Machine-learning estimates:

C₃H₁₂GaP (P2₁/m), (001) facet / ML-r2SCAN meta-GGA / VBM depth below vacuum: 6.22 eV